Estimates for ideal, clean interfaces

{"compound": "rhombohedral Ca2PI(10-14)/tetragonal copper tungsten sulfide (001) interface", "method": "ML-predicted r²SCAN+rVV10", "work of separation W_sep [J/m^2]": 0.3}
{"compound": "P-3m1 Ag2F(01-11) on Pnma Mg2SiO4(101)", "method": "ML-predicted r²SCAN+rVV10", "remark": "this method failed a lab check: work of separation", "work of separation W_sep [J/m^2]": 1.4}
{"compound": "Pm-3m PdCu3(100) on Pbcm TlF(100)", "method": "ML-predicted r²SCAN+rVV10", "remark": "this method failed a lab check: work of separation", "work of separation W_sep [J/m^2]": 1.1}
{"compound": "hexagonal SrPd5(0001)/titanium disilicide (001) [Fddd] interface", "method": "ML-predicted r²SCAN+rVV10", "work of separation W_sep [J/m^2]": 4.3}
{"compound": "cubic ScPt(110)/rhombohedral nickel carbide (11-23) interface", "method": "ML-predicted r²SCAN+rVV10", "work of separation W_sep [J/m^2]": 3.4}
{"compound": "P4/nmm HfSiS(001) on P41212 SiO2(001)", "method": "ML-predicted r²SCAN+rVV10", "remark": "this method failed a lab check: work of separation", "work of separation W_sep [J/m^2]": 1.5}
{"compound": "monoclinic neodymium diselenide (100)/triclinic HZO(101) [baddeleyite (-101)] interface", "method": "ML-predicted r²SCAN+rVV10", "work of separation W_sep [J/m^2]": 1.1}
{"compound": "cubic niobium carbide (100)/orthorhombic magnesium silicon nitride (100) interface", "method": "ML-predicted r²SCAN+rVV10", "remark": "this method failed a lab check: work of separation", "work of separation W_sep [J/m^2]": 1.5}
{"compound": "Pm-3m HoRh(110) on P63/mmc SrCuAs(10-12)", "method": "ML-predicted r²SCAN+rVV10", "remark": "this method failed a lab check: work of separation", "work of separation W_sep [J/m^2]": 1.8}
{"compound": "Fd-3m YIr2(111) on P63/mmc BN(0001)", "method": "ML-predicted r²SCAN+rVV10", "remark": "this method failed a lab check: work of separation", "work of separation W_sep [J/m^2]": 0.9}
{"compound": "calcium molybdate (001)–vanadium(110) interface", "method": "ML-predicted r²SCAN+rVV10", "remark": "this method failed a lab check: a work of adhesion's change between two substrates", "work of separation W_sep [J/m^2]": 2.6}
{"compound": "cubic titanium nitride (100)/orthorhombic ditungsten carbide (101) interface", "method": "ML-predicted r²SCAN+rVV10", "work of separation W_sep [J/m^2]": 3.3}
{"compound": "hexagonal beryllium oxide (10-10)/corundum-type Mg4Nb2O9(0001) interface", "method": "ML-predicted r²SCAN+rVV10", "work of separation W_sep [J/m^2]": 1.6}
{"compound": "hexagonal nickel antimonide (10-10)/hexagonal vanadium aluminum carbide (0001) interface", "method": "ML-predicted r²SCAN+rVV10", "work of separation W_sep [J/m^2]": 3}
{"compound": "hexagonal technetium(0001)/cubic zirconium carbide (100) interface", "method": "ML-predicted r²SCAN+rVV10", "work of separation W_sep [J/m^2]": 3.4}
{"compound": "tetragonal titanium aluminide (110)/pyrite-type copper disulfide (100) interface", "method": "ML-predicted r²SCAN+rVV10", "work of separation W_sep [J/m^2]": 3.7}